Estimated by a model fitted to DFT

Task: estimate the ML-predicted r²SCAN result for W_i migration in cubic ZnSe (F-43m) (zinc-blende, q=+1).
Answer: migration barrier 0.67 eV

Q: What does estimated r²SCAN give for As_i migration in rhombohedral Al2O3 (R-3c) (corundum, q=+1)?
A: The migration barrier is 2.15 eV.

Task: estimate the ML-r²SCAN result for Ni_i migration in trigonal La2O3 (P-3m1) (hexagonal, q=+1).
Answer: migration barrier 0.77 eV

Task: estimate the ML-estimated r²SCAN result for Mo_i migration in tetragonal GeO2 (P4_2/mnm) (rutile, q=+4).
Answer: migration barrier 2.12 eV